About these data: all values are estimated by a machine-learned model of the named method and are neither calculated nor measured. Some random noise has been added.

In this work, the segregation energy (best interface site versus semiconductor bulk, negative values favour pile-up) for a substitutional B atom at the interface of Ge(100) with an overlayer of Hf (hcp) (remark: an idealized interface) at the ML-predicted r2SCAN meta-GGA level is about -0.7 eV.
ML-predicted r2SCAN meta-GGA segregation energy (best interface site versus semiconductor bulk, negative values favour pile-up) for an interstitial O atom at the interface of Ge(100) with an overlayer of CoSi2 (remark: an idealized interface): -2.11 eV.
In ML-predicted r2SCAN meta-GGA, the relaxed separation energy per unit area associated with the Na(110)/Al2O3(0001) (corundum type) interface with C impurities at 1.1e15 cm⁻² (remark: not checked against measurements) is 0.8 J/m^2.
Q: What is the ML-predicted r2SCAN meta-GGA minimum segregation energy (interface minus semiconductor interior, at the most favourable site) for a single Ga atom replacing Ge at the interface of Lu3Si5 on Ge(100) (remark: an idealized interface)? A: about -1.05 eV.
System: a layer of K(110) on a substrate of Si-terminated X1 oxyorthosilicate-type La2SiO5(010) with 8.1 Cl atoms per square nanometre sandwiched between them (remark: not checked against measurements); functional: ML-predicted r2SCAN meta-GGA; work of separation after relaxation: about 0.5 J/m^2.
We consider the Rh(111)/X1 oxyorthosilicate-type La2SiO5(100) boundary decorated with an amount of Al equivalent to 0.41 ML (remark: not checked against measurements), for which the ML-predicted r2SCAN meta-GGA relaxed separation work (lower of the values for leaving the impurity on the film or on the substrate) is 0.92 J/m^2.
In the ML-predicted HSE06 hybrid DFT description of one O atom in an interstitial position added to the vacancy-centred Be2V cluster in diamond cubic Si (Fd-3m), the interstitial detachment energy (cost of moving the added interstitial far from the cluster, all species neutral) is 2.9 eV.
ML-predicted r2SCAN meta-GGA predicts the bulk-to-interface transfer energy (dopant energy at the best interface site minus that in the semiconductor) for the S_i defect at the junction of Sn (white tin) and Si(110) (remark: an idealized interface) to be about -2.34 eV.
The ML-predicted r2SCAN meta-GGA segregation energy (negative when the best interface site is more stable than a site inside the semiconductor) for one Sn atom in place of a host Ge atom at the interface between Sr5Ge3 and Ge(110) (remark: an idealized interface) is -0.17 eV.
In ML-predicted HSE06 hybrid DFT, the pairwise binding energy associated with Bi at a site normally held by W directly beside one Ta atom adsorbed on the sheet in 1L-WSe2 (remark: all defects neutral) is about 1.96 eV.
With the ML-predicted HSE06 hybrid DFT functional, the interstitial binding energy (relative to the existing neutral cluster and a distant neutral interstitial, positive if bound) for a single Ni interstitial attached to a single Si2V defect in diamond-cubic Ge works out to 3.7 eV.
In the case of Ga substituting for Si at the junction of a-Al0.5Ca0.5O0.91N0.23 and Si3Ge(001) (remark: an idealized interface; a learned potential made the glass), the segregation energy (minimum dopant energy over interface sites minus its energy within the semiconductor) from ML-predicted r2SCAN meta-GGA is -0.22 eV.
The predicted relaxed work of separation (cost per unit area of detaching the film, with the impurity on the more favourable face) for CuAu(101) on anti-CdI2-type Nb2C(01-11) with a sheet density of 1.9e14 B atoms per cm² trapped beneath the film (remark: not checked against measurements), using ML-predicted r2SCAN meta-GGA, is about 2.74 J/m^2.
For a system consisting of α-germanium containing the Mo interstitial attached to a vacancy decorated with one S on adjacent substitutional sites, the ML-predicted HSE06 hybrid DFT sequential binding energy (energy with which the preformed neutral cluster holds one further neutral interstitial) is 3.0 eV.
According to ML-predicted HSE06 hybrid DFT, the binding energy (> 0 is attractive) for neutral defects for the complex formed by a chromium interstitial and boron at the aluminum position in AlAs equals 1.2 eV.
The ML-predicted HSE06 hybrid DFT prediction for the binding energy of the complex for neutral defects (energy released on pairing) of a complex of a scandium interstitial and a substitutional lithium impurity at the indium site in CuAu-I ordered InGaAs₂ (P4̄m2, no. 115, chemically ordered alloy) is 1.9 eV.
ML-predicted HSE06 hybrid DFT binding energy (isolated defects minus complex) for neutral defects for a defect pair of a Bi substitutional on Sb and interstitial Zr in zinc-blende GaSb (F-43m): 0.4 eV.
